Approximate values: calculated results with some random noise added.

With the approximate r2SCAN meta-GGA functional, the metastable transition level above valence band (+4/+3) for a vacancy–chlorine defect pair (V_{O}–Cl_{O}) in monoclinic zirconium dioxide (P2₁/c) works out to -0.3 eV.
Going by approximate HSE06 hybrid DFT, the binding energy (positive if they attract) (between neutral defects) for Lu on Hf's site next to interstitial Cu in monoclinic HfO2 (P21/c) should be about 4.7 eV.
As for a scandium–niobium defect pair (Sc_{Ti}–Nb_{Ti}) in antiferrodistortive STO (remark: sensitive to the host's soft mode; the perfect host can distort, which the reference lacks), the binding energy (positive if they attract) (between neutral defects) with approximate HSE06 hybrid DFT comes out at 3.26 eV.
With exchange and correlation described by approximate r2SCAN+rVV10 with HSE06 band edges, the valence offset (film less substrate) for La₂TiO₅ (001) [Pnma] grown on NdAlO₃ (101̄4) [R3̄c] (remark: 4f levels left out) is about 0.34 eV.
Turning to Ga for Si in plane 1 (site 4, with 4 Ti and 4 Si as neighbours) at a contact of amorphous Ti0.50Si0.50 on Si, sample 3, the approximate HSE06 with spin–orbit coupling shift of the electron barrier amounts to 0.0 eV.
Entry for Cl on O's site next to Ti on Ga's site in beta-Ga2O3 (C2/m): approximate HSE06 hybrid DFT binding energy (positive if they attract) (between neutral defects) = about -0.2 eV.
With exchange and correlation described by approximate r2SCAN (VASP, relaxed), the segregation energy from the bulk for P for Si in plane 5 (site 1, with 4 Si as neighbours) at a contact of amorphous Ti0.50Si0.50 on Si, sample 17 is about -0.1 eV.
Approximate r2SCAN meta-GGA predicts the free energy of segregation to grain boundaries for La-doped Co at 650 K to be about -3.0 eV.
Approximate HSE06 hybrid DFT metastable transition level below conduction band (+1/0) for a hydrogen–carbon defect pair (Hᵢ–C_{O}) in HZO (Pc, long-range-ordered alloy): 2.6 eV.
For a hafnium–calcium defect pair (Hf_{Zr}–Ca_{Zr}) in monoclinic zirconium dioxide (P2₁/c) (remark: the host may rearrange around Ca_Zr–Hf_Zr(0)), we find the approximate PBE0 transition level above valence band (0/-2) to be 1.36 eV.
In approximate r2SCAN+rVV10 with HSE06 band edges, the electron barrier from the lower sheet into the upper associated with monolayer TiNBr stacked on monolayer ZnPS₃ is about -2.10 eV.
Checked the approximate r2SCAN meta-GGA segregation energy per defect for a (213̄0) GB in Ru with S inserted in interstice 1 and got about -2.6 eV.
The short answer is that the approximate HSE06 hybrid DFT binding energy (positive if they attract) (Fermi level at the valence band's top) for a zinc–zinc defect pair (Zn_{Ga}–Zn_{Ga}) in CuAu-I ordered InGaAs₂ (long-range-ordered alloy) is -0.34 eV.
When copper hopping between interstitial positions in gallium antimonide (singly positive) is treated with approximate HSE06 hybrid DFT, the migration barrier (in all three dimensions) is about 0.11 eV.
For the migration barrier (in all three dimensions) for He migration by the interstitial mechanism in Ni (Fm-3m, fcc), the approximate r2SCAN meta-GGA value is about 0.12 eV.
For the In-doped a-Ti₀.₅₀Si₀.₅₀/Si contact (sample 7, dopant on Si site 1 in plane 3, with 4 Si neighbors), the shift of the electron barrier expected from approximate r2SCAN (VASP, unrelaxed) is 0.5 eV.
Based on approximate r2SCAN meta-GGA, the top of the highest hop in which the guest moves for Cu migration by the vacancy mechanism in MgO (Fm-3m, rock-salt, on Mg's site, paired with a vacancy of Mg, charge -2, unpaired electrons: 1) (remark: The lowest form has the vacancy as far from the guest as the definition allows, so they may repel, and be kept together only by the definition) is estimated at about 0.85 eV.
If you need the partition energy (inside Al0.25Ga0.75N less inside GaN) for Al₀.₂₅Ga₀.₇₅N on GaN(0001) with Cu incorporated interstitially at the interface (2.85 × 10¹⁴ atoms per square centimeter), approximate HSE06 hybrid DFT gives about -0.17 eV.
